Machine-learning estimates, not calculations

formula & symmetry & case & theory & remark & result \\
\hline
zinc-blende CdTe & - & nearest-neighbor Mn$_{\mathrm{Cd}}$–Be$_{\mathrm{Cd}}$ pair & estimated HSE06 & shallow levels aren't counted & transition level below conduction band (0/-1) 0.18 eV \\
zinc-blende GaAs & F-43m & Ti on Ga's site next to interstitial Co & surrogate HSE06 & shallow levels aren't counted & transition level above valence band (+2/+1) 0.27 eV \\